Estimates for ideal, clean interfaces

formula, method, work of separation W_sep [J/m2]
Pbcn FeAl3Si2(110) on Cmce Ga(111), ML-r2SCAN+rVV10, 1.9